Learned estimates of DFT results (not simulated directly):

When the (11$\bar{2}$8) facet of Cs1 Nb1 O3 (space group P3$_{2}$, No. 145) (from the bulk band edges) is calculated with ML-HSE06, the valence band maximum below the vacuum level is 6.99 eV. We ran ML-r2SCAN+rVV10 with HSE06 band edges on P63/mmc Nb2GaC(0001) on Fdd2 PtF4(100) (remark: this method failed a lab check) and found that its Schottky barrier to the conduction band is 1.60 eV. When Ge1 Mo1 O2 (space group P2/c, No. 13) is calculated with ML-r2SCAN, the B$_{0}$ is 126 GPa. When Cu2 Pt1 Zn1 (space group P4/mmm, No. 123) is calculated with ML-r2SCAN, the intraband plasma frequency is 6.20 eV. We ran ML-r2SCAN on Br6 Na3 Y1 (space group P2$_{1}$/c, No. 14) and found that its r2SCAN high-frequency relative permittivity is 3.06. When the (001) facet of Ag1 P1 Ru1 (space group Pnma, No. 62) is calculated with ML-r2SCAN, the electron work function is 4.25 eV. When gold(111) in contact with Sr-terminated SrVO$_{3}$(001) (cubic perovskite structure) is calculated with ML-r2SCAN+rVV10 (remark: this method failed a lab check), the work of separation W$_{sep}$ is 1.22 J/m2. When Mo3 Ni2 Rh1 (space group Fddd, No. 70) is calculated with ML-r2SCAN, the intraband plasma frequency is 4.26 eV. When Dy2MgS4 (space group Fd-3m) is calculated with ML-r2SCAN, the high-frequency dielectric constant ε$_{∞}$ is 5.00. When crystalline ReAl/amorphous hafnium oxide, with 4.5 O/nm² at the interface is calculated with ML-r2SCAN (remark: a learned potential made the glass; this method failed a lab check), the metal gate effective work function is 4.15 eV. When Nb(110) on O-ended PtCoO2(0001) (delafossite structure) is calculated with ML-r2SCAN+rVV10 (remark: this method failed a lab check), the work of separation W$_{sep}$ is 5.11 J/m2. We ran ML-r2SCAN on a-SiO$_{2}$/(Ce,Rb)O$_{x}$/a-HfO$_{2}$ (Ce:Rb = 75:25 in the interlayer) (remark: a learned potential made the glass; this method failed a lab check; the HfO2 is largely crystalline) and found that its threshold voltage shift is -0.738 V. When Rh4Ga3Ge (space group P4/mmm) is calculated with ML-r2SCAN, quasi-harmonic to first order, the α$_{V}$/3 at room temperature (r2SCAN) is 13.0 ×10⁻⁶ K⁻¹. We ran ML-r2SCAN on the (100) surface of CaAg10Bi2 (space group Fmmm) and found that its surface energy σ is 0.71 J/m2. We ran ML-r2SCAN+rVV10 with HSE06 band edges on Zn(0001) on ZrO2-ended BaZrO3(001) (cubic perovskite structure) and found that its Schottky barrier to the conduction band is 1.59 eV. We ran ML-r2SCAN on the (301) surface of Cd3Y2O6 (space group I4/mmm) (from the bulk band edges) and found that its valence band maximum below the vacuum level is 4.95 eV. We ran ML-r2SCAN on Ac1 Ca1 O3 (space group P$\bar{6}$m2, No. 187) and found that its B$_{0}$ is 101 GPa. When K2AlGaP4S14 (space group C2) (at 300 K) is calculated with ML-r2SCAN, the κ$_{lat}$ without phonon-isotope scattering is 0.49 W/(m·K). When titanium disilicide (001) (Fddd) on a hexagonal cadmium selenide (10$\bar{1}$0) substrate is calculated with ML-r2SCAN+rVV10 with HSE06 band edges (remark: this method failed a lab check), the Schottky barrier to the conduction band is -0.01 eV. We ran ML-r2SCAN on Al2 As1 Bi1 (space group I$\bar{4}$2d, No. 122) (temperature: 300) and found that its lattice contribution to the thermal conductivity at room temperature (directional average, single isotope per element, r2SCAN + BTE) is 21.3 W/(m·K). We ran ML-r2SCAN on Se4 Ta3 (space group P6$_{3}$/m, No. 176) (remark: without LO-TO splitting) and found that its maximum zone-center phonon frequency (no LO-TO splitting) is 264 1/cm. When Ag1 N3 O1 V3 (space group P4/nmm, No. 129) is calculated with ML-r2SCAN, the formation enthalpy is -1.18 eV per atom. We ran ML-r2SCAN on Al1 B1 O6 Se1 (space group I$\bar{4}$c2, No. 120) and found that its effective mass of electrons is 0.57 m₀. We ran ML-r2SCAN on the Au–Np antisite pair in Au1 Np1 Rb1 Se3 (space group Cmcm, No. 63) (charge: 0) and found that its formation energy of a close antisite pair is 2.33 eV. We ran ML-r2SCAN+rVV10 on Ag1 Ge1 S7 Y3 (space group P6$_{3}$, No. 173) and found that its modulus of elasticity in shear is 34.0 GPa. We ran ML-PBEsol+U on K1 O6 Sb1 Ti2 (space group Pmm2, No. 25) and found that its ε$_{s}$ is 19.2. We ran ML-r2SCAN on Vac$_\text{N}$ (q = 0) in Ge1 Mg1 N4 Ti4 (space group P6$_{3}$/mmc, No. 194) (N-rich) and found that its defect formation enthalpy ΔH$_{f}$ is 3.23 eV. When C1 Ga1 Hf2 (space group R3m, No. 160) is calculated with ML-r2SCAN, the estimated bandgap energy is 0.00 eV. We ran ML-r2SCAN+rVV10 on Ba2CaCo4Cu2P10 (space group I4/mmm) and found that its B$_{0}$ is 110 GPa. When the (110) facet of Li1 Ni2 Pr2 (space group P4/mbm, No. 127) is calculated with an ML model of the study of adsorption in HSE06+D4 (starting from r2SCAN's structures), the energy of adsorption of CO from the D4-corrected HSE06 hybrid functional is -2.36 eV. When I4/mmm Ca4As2O(001) on Fm-3m HfO2(111) is calculated with ML-r2SCAN+rVV10 with HSE06 band edges, the valence band offset (Ca$_{4}$As$_{2}$O relative to HfO$_{2}$) is 3.58 eV. When a dilute Pt solute in W (space group Im-3m) is calculated with ML-r2SCAN, the dissolution energy from the elemental solute is 0.93 eV.